# ML-estimated elastic constant C44 of potassium calcium trifluoride: 21 gigapascals
# ML-estimated elastic constant C44 of Mo$_2$Ni$_{10}$Sm: 68 gigapascals
# ML-estimated elastic constant C44 of Re$_{0.71}$Fe$_{0.29}$: 180 gigapascals